Values estimated by a neural network (not simulated directly)

amorphous Ta–O–N (32.3 at.% Ta, 41.3 at.% O and 26.4 at.% N)
functional: ML-r2SCAN+rVV10
remark: a learned potential made the glass
material density: 8.73 g/cm3

amorphous Ge68S15Nb17
functional: ML-r2SCAN
remark: a learned potential made the glass
static relative permittivity: 23.3